{"formula": "amorphous SiO₂/HfO₂ with a mixed-oxide dipole layer (75% Tb, 25% Nb)", "xc": "ML-DFT (r2SCAN)", "remark": "a learned potential made the glass; this method failed a lab check; the HfO2 is largely crystalline", "gate threshold voltage shift [V]": -0.285}
{"formula": "IrSi on O-terminated diamond(111)", "xc": "ML-DFT (r2SCAN)", "specific interface energy γi [J/m2]": -3.49}
{"formula": "Cs₂GeTe₂Se", "sg": "C2/m", "xc": "ML-hybrid DFT (HSE06)", "predicted Eg [eV]": 1.95}
{"formula": "NaSi2N3", "sg": "Cmc21", "case": "N on Na's site", "xc": "ML-hybrid DFT (HSE06)", "remark": "further charges may be stable", "ε(+/0) − Ev [eV]": 1.58}
{"formula": "HfPd5Sn", "sg": "P4/nbm", "xc": "ML-r2SCAN+rVV10", "E_form [eV/atom]": -0.71}
{"formula": "RuGa/CdTe (001) Schottky junction", "xc": "ML-DFT (r2SCAN)", "specific interface energy γi [J/m2]": 0.79}
{"formula": "TaSb", "sg": "P-62m", "case": "(10-11) surface", "xc": "ML-BEEF-vdW, on RPBE's structures", "adsorption energy ΔE_ads of OH calculated with the BEEF-vdW functional [eV]": -1.38}
{"formula": "Hf (0001)–monolayer HfSe₂ interface", "xc": "ML-r2SCAN+rVV10 with HSE06 band edges", "remark": "this method failed a lab check", "n-type Schottky barrier [eV]": 0.22}